{"compound": "Fm-3m LiCl(100) on P4mm BaTiO3(210)", "method": "ML-r2SCAN+rVV10 with HSE06 band edges", "ΔEv (film relative to the substrate) [eV]": -0.98}
{"compound": "ZnBeS₂", "space_group": "R3m", "method": "ML-DFT (r2SCAN)", "modulus of rigidity [GPa]": 47.1}